Estimated by a model fitted to DFT

According to ML-predicted HSE06, aluminum-site lithium neighboring an aluminum vacancy (Li_Al–V_Al) in 2H-AlN has a binding energy (Li_Al^{-2} + V_Al^{-2} -> (Li_Al–V_Al)^{-4}, positive if bound) of -1.43 eV.
According to surrogate HSE06, zirconium-site silver neighboring zirconium-site silicon (Ag_Zr–Si_Zr) in monoclinic ZrO2 has a binding energy (Ag_Zr^{-3} + Si_Zr^{0} -> (Ag_Zr–Si_Zr)^{-3}, positive if bound) of 0.89 eV.
According to ML-HSE06, nitrogen-site fluorine neighboring the lithium interstitial (F_N–Li_i) in wurtzite GaN (space group P63mc, #186) has a binding energy (Fermi energy at mid-gap, positive if bound) of -1.01 eV.
At the ML-predicted HSE06 level, phosphorus-site sulfur neighboring the copper interstitial (S_P–Cu_i) in zinc-blende InP shows a binding energy (S_P^{+1} + Cu_i^{+1} + 2 e⁻ -> (S_P–Cu_i)^{0}, positive if bound) of -0.28 eV.
According to ML-HSE06, a silicon-on-carbon antisite defect neighboring the vanadium interstitial in 4H-SiC has a binding energy (Si_C^{0} + vanadium_i^{+1} -> (Si_C–vanadium_i)^{+1}, positive if bound) of 0.88 eV.
According to estimated HSE06, the carbon interstitial neighboring the fluorine interstitial (C_i–F_i) in monoclinic HfO2 (space group P21/c, #14) has a binding energy (Fermi energy at the conduction band edge, positive if bound) of -0.22 eV.
According to estimated HSE06, selenium-site gallium neighboring tungsten-site germanium (Ga_Se–Ge_W) in 2H-WSe2 (space group P63/mmc, #194) has a binding energy (Ga_Se^{-1} + Ge_W^{-1} -> (Ga_Se–Ge_W)^{-2}, positive if bound) of -0.04 eV.
According to estimated HSE06, Li on Hf's site next to interstitial O in HfZrO4 (space group Pc) (an ordered alloy) has a binding energy (Li_Hf^{0} + O_i^{+1} -> (Li_Hf–O_i)^{+1}, positive if bound) of 2.12 eV.
According to ML-HSE06, boron-site aluminum neighboring the oxygen interstitial (Al_B–O_i) in h-BN has a binding energy (Al_B^{0} + O_i^{+1} -> (Al_B–O_i)^{+1}, positive if bound) of 1.06 eV.
At the ML-predicted HSE06 level, an oxygen vacancy neighboring the cobalt interstitial (V_O–Co_i) in β-Ga2O3 shows a binding energy (V_O^{0} + Co_i^{+1} -> (V_O–Co_i)^{+1}, positive if bound) of 0.36 eV.
According to ML-HSE06, oxygen-site chlorine neighboring yttrium-site silicon (Cl_O–Si_Y) in cubic Y2O3 (space group Ia-3, #206) has a binding energy (Fermi energy at the conduction band edge, positive if bound) of 1.69 eV.
At the estimated HSE06 level, aluminum-site silver neighboring aluminum-site manganese (Ag_Al–Mn_Al) in sapphire (Al2O3) shows a binding energy (Ag_Al^{0} + Mn_Al^{+1} -> (Ag_Al–Mn_Al)^{+1}, positive if bound) of 0.86 eV.
According to surrogate HSE06, cerium-site arsenic neighboring cerium-site potassium (As_Ce–K_Ce) in cubic CeO2 has a binding energy (As_Ce^{+1} + K_Ce^{+1} -> (As_Ce–K_Ce)^{+2}, positive if bound) of 0.93 eV.
At the surrogate HSE06 level, cadmium-site copper neighboring cadmium-site titanium (Cu_Cd–Ti_Cd) in zinc-blende CdTe shows a binding energy (Cu_Cd^{-1} + Ti_Cd^{+2} -> (Cu_Cd–Ti_Cd)^{+1}, positive if bound) of 0.57 eV.
At the ML-HSE06 level, zinc-site titanium neighboring the manganese interstitial (Ti_Zn–Mn_i) in zinc-blende ZnSe shows a binding energy (Ti_Zn^{0} + Mn_i^{0} -> (Ti_Zn–Mn_i)^{0}, positive if bound) of 0.53 eV.
According to estimated HSE06, zinc-site aluminum neighboring tellurium-site iodine (Al_Zn–I_Te) in sphalerite ZnTe has a binding energy (Fermi energy at the conduction band edge, positive if bound) of 0.06 eV.